{"formula": "a-SiO2/(Pb,Ge)Ox/a-HfO2 (Pb:Ge = 75:25 in the interlayer)", "xc": "ML-r²SCAN", "remark": "a learned potential made the glass; this method failed a lab check; the HfO2 is largely crystalline", "Vt shift [V]": -0.790}
{"formula": "amorphous SiO2/HfO2 with an oxide layer of 75% Ag and 25% Nb", "xc": "ML-r²SCAN", "remark": "a learned potential made the glass; this method failed a lab check; the HfO2 is largely crystalline", "Vt shift [V]": -0.860}
{"formula": "a-SiO2/(Na,Ga)Ox/a-HfO2 (Na:Ga = 75:25 in the interlayer)", "xc": "ML-r²SCAN", "remark": "a learned potential made the glass; this method failed a lab check; the HfO2 is largely crystalline", "Vt shift [V]": -1.212}
{"formula": "a-SiO2/(U,B)Ox/a-HfO2 (U:B = 75:25 in the interlayer)", "xc": "ML-r²SCAN", "remark": "a learned potential made the glass; this method failed a lab check; the HfO2 is largely crystalline", "Vt shift [V]": -0.277}